Neural-network predictions

When Mg2LiK3H8 [P-3m1, trigonal] is calculated with ML-r2SCAN meta-GGA, the valence-band hole effective mass within the ab plane is 2.42 mₑ.
We ran ML-r²SCAN+rVV10 on SnKSbTe3 [P3m1, trigonal] and found that its valence-band hole effective mass within the ab plane is 0.55 mₑ.
When ReSeSi [R3m] is calculated with ML-r²SCAN+rVV10, the valence-band hole effective mass within the ab plane is 0.96 mₑ.
When Mg2La2AsPSeS [R-3m, rhombohedral] is calculated with ML-r²SCAN+rVV10, the valence-band hole effective mass within the ab plane is 0.61 mₑ.